Machine-learning estimates, not calculations

[estimated HSE06] monoclinic HfO2 (P21/c), Ba on Hf's site next to a vacancy of Hf: binding energy Eb for (Ba(Hf)–V(Hf))× from Ba(Hf)× + V(Hf)× (energy cost of separating the pair) = 2.66 eV
[ML-estimated r2SCAN] 3C-carborundum (F-43m, cubic), Ba hopping between interstitial positions, charge state +2: migration barrier = 2.24 eV